Estimates from a network trained on simulations:

ML-r²SCAN+U run on BaPbCr2O5 [Pnma] finished: bulk modulus = 88 GPa